Surrogate-model predictions

hexagonal Hf5Si3(10-10) on body-centered cubic K(110) was studied in surrogate r2SCAN+rVV10, where its work of separation equals 0.99 J/m².
tetragonal Mo2N(101) on monoclinic SrBi2O4(100) was studied in surrogate r2SCAN+rVV10 (remark: this method failed a lab check: work of separation), where its work of separation equals 1.2 J/m².
hexagonal Sm(0001) on hexagonal V2AlC(0001) was studied in surrogate r2SCAN+rVV10, where its work of separation equals 3.48 J/m².
face-centered cubic Rh(111) on orthorhombic PtSi(011) was studied in surrogate r2SCAN+rVV10, where its work of separation equals 3.8 J/m².
hexagonal Ho(0001) on L12 ScRh3(111) was studied in surrogate r2SCAN+rVV10, where its work of separation equals 3.89 J/m².
Within surrogate r2SCAN+rVV10, face-centered cubic Rh(100) on cubic ZrMo2(111) is found to have a work of separation of 6.04 J/m².
tetragonal FePt(001) on monoclinic Co2Al9(011) was studied in surrogate r2SCAN+rVV10, where its work of separation equals 4.44 J/m².
Fm-3m TaC(100) on I4/mmm WSi2(110) was studied in surrogate r2SCAN+rVV10, where its work of separation equals 2.7 J/m².
Within surrogate r2SCAN+rVV10, I4/mmm HfH2(112) on Pm-3m MgAg(100) is found to have a work of separation of 1.97 J/m².
Within surrogate r2SCAN+rVV10, Ir(111) on top of TaN(110) (rock salt type) (remark: this method has passed no lab check, and failed one on pairs that react) is found to have a work of separation of 4.54 J/m².
cubic Nb3Sn(110) on anti-ThCr2Si2-type La2BiO2(101) was studied in surrogate r2SCAN+rVV10, where its work of separation equals 2.42 J/m².
monoclinic Ni3Sn4(100) on rhombohedral RbTbS2(0001) was studied in surrogate r2SCAN+rVV10 (remark: this method failed a lab check: work of separation), where its work of separation equals 0.41 J/m².